Surrogate-model predictions

formula	method	remark	work of separation [J/m²]
CoSn(0001) on a TiB(001) substrate	surrogate r2SCAN+rVV10	-	4.51
CoAl(110) on a Cu$_3$Al(100) substrate	surrogate r2SCAN+rVV10	-	3.79
LaS(100) on a HfRu(111) substrate	surrogate r2SCAN+rVV10	-	2.59
TmMg(110) on a LaMg$_3$(110) substrate	surrogate r2SCAN+rVV10	-	2.02
R-3m Y2C(0001) on Pmn21 Cu2ZnSiS4(010)	surrogate r2SCAN+rVV10	this method failed a lab check: work of separation	1.57
Fm-3m Fe3Al(100) on I41md TaAs(103)	surrogate r2SCAN+rVV10	-	3.12
LaRh(010) on a Hf$_2$Si(001) substrate	surrogate r2SCAN+rVV10	-	2.9
TiSb$_2$(110) on a CaGa$_4$O$_7$(100) substrate	surrogate r2SCAN+rVV10	this method failed a lab check: work of separation	1.75